A fitted model's guesses for known or invented materials (not first-principles results):

ML-hybrid DFT (HSE06) run on CaVO6P(10-1) surface (P21/c, no. 14), from the bulk band edges finished: ionization potential (IP) = 8.77 eV